Machine-learning estimates, not calculations

monoclinic HfO2, Ta_Hf-W_Hf pair by estimated HSE06 -> energy gain upon Ta_Hf(+1) + W_Hf(+1) → Ta_Hf–W_Hf(+2) -0.12 eV
HfZrO4 (Pc), Zr occupying one Hf site next to interstitial Na, an ordered alloy by ML-predicted HSE06 -> binding energy of the pair in charge state -1 0.53 eV